Estimates for ideal, clean interfaces

## PaOBr3(10-1) covered by BaH2(100)
ML-estimated r²SCAN+rVV10 results
work of separation: 0.66 J m⁻²

## BaTe(100) covered by Mo5Si3(100)
ML-estimated r²SCAN+rVV10 results
remark: this method failed a lab check: work of separation
work of separation: 1.49 J m⁻²

## Ti5Si3(10-10) covered by Nb5Te4(110)
ML-estimated r²SCAN+rVV10 results
work of separation: 2.43 J m⁻²

## PdGa(100) covered by RuO2(110)
ML-estimated r²SCAN+rVV10 results
work of separation: 1.67 J m⁻²

## TmIn3(100) covered by ZrH2(112)
ML-estimated r²SCAN+rVV10 results
work of separation: 2.09 J m⁻²

## I4/mmm NbPd3(001) on Pnma FeB(110)
ML-estimated r²SCAN+rVV10 results
work of separation: 4.06 J m⁻²

## MgPSe3(0001) covered by TmNiSb(110)
ML-estimated r²SCAN+rVV10 results
work of separation: 1 J m⁻²

## Tb(0001) covered by V3S(100)
ML-estimated r²SCAN+rVV10 results
work of separation: 3.33 J m⁻²